Throughout this document, values are a machine-learned model's estimates of what the named functional would produce, not calculations or measurements. Some random noise has been added.

Q: What is the estimated r2SCAN+rVV10 relaxed separation work for Ta(110) in contact with GaN(10-10) (wurtzite type) across an interface containing fluorine at an areal density of 2.3 nm^-2 (remark: this method failed its lab check)? A: 2.6 J m⁻².
The table lists the estimated HSE06 binding energy (positive if they attract) (between neutral defects) for a complex of gallium at the silicon position and vanadium at the germanium position in zinc blende Si₀.₅Ge₀.₅ (F-43m, No. 216, ordered alloy phase) as 1.05 eV.
The value we adopt for the estimated HSE06 complex binding energy (positive means attraction) for neutral defects of a defect pair of Ni in an interstitial position and H in an interstitial position in germanium is 1.3 eV.
Applied to the a-HfO1.22N0.52/SiGe(100) heterointerface hosting interstitial silver (remark: an idealized interface; a learned potential made the glass), estimated r2SCAN gives the bulk-to-interface segregation energy as -1.3 eV.
For the relaxed separation work of an overlayer of TiN(001) on Y2O3(110) (bixbyite type) with 8.8 atoms of chlorine per square nanometre at the buried interface (remark: this method failed a lab check: a work of adhesion's change between two substrates), estimated r2SCAN+rVV10 yields about 0.7 J m⁻².
If you need the work of separation (relaxed separated slabs minus the joined interface, per unit area, with the impurity on its preferred side) for the interface between Pt(001) and Si2N2O(110) (sinoite type) containing 1/2 ML of chlorine (remark: not checked against measurements), estimated r2SCAN gives 0.39 J m⁻².
Turning to Mg substituting for Sn neighboring Au substituting for Sn in α-tin monoxide (P4/nmm), the estimated HSE06 E$_{b}$ (neutral defects, isolated defects minus complex) amounts to 0.42 eV.
Here the E<sub>bind</sub> for neutral pair from neutral constituents (> 0 is attractive) for the Pt interstitial next to Cu incorporated on the Si sublattice in zincblende Si<sub>0.5</sub>Ge<sub>0.5</sub> (alloy with ordered site occupancy) is given by estimated HSE06 as about 1.8 eV.
Based on estimated HSE06, the binding energy (positive if bound) for neutral pair from neutral constituents for the Zn–Ca complex (Zn_i–Ca_Sc) in C-type Sc2O3 is estimated at 5.4 eV.
System: aluminum substituting for Si at the interface that Si(100) forms with a-Nb2O5 (remark: an idealized interface; a learned potential made the glass); functional: estimated r2SCAN; segregation energy (final minus initial energy as the dopant leaves the semiconductor interior for the best interface site): about -1.22 eV.
Note on bismuth on a host lattice site at the interface between a-Sn0.6Zn0.4O1.6 and Si(100) (remark: an idealized interface; a learned potential made the glass): segregation energy with estimated r2SCAN is -1.91 eV.
Using estimated HSE06, we find that the binding energy (positive if they attract) (between neutral defects) for a nearest-neighbor V(Ge)–Ca(Ge) pair in zinc-blende SiGe (ordered alloy structure) is about 3.2 eV.
Property: binding energy of the complex for neutral defects (> 0 is attractive); system: an oxygen interstitial defect complexed with a silver interstitial defect in diamond cubic Si; estimated HSE06 value: about 0.60 eV.
Evaluating the segregation energy (final minus initial energy as the dopant leaves the semiconductor interior for the best interface site) for an interstitial vanadium atom at the buried interface of a-HfTiO4-covered Si(100) (remark: an idealized interface; a learned potential made the glass) with estimated r2SCAN gives about -0.1 eV.
